Estimated by a model fitted to DFT

Within ML-estimated HSE06, La on Hf's site next to Mo on Hf's site in polar orthorhombic HfO2 is found to have a defect-pair binding energy for La_Hf(0) + Mo_Hf(+2) → La_Hf–Mo_Hf(+2) of 0.24 eV.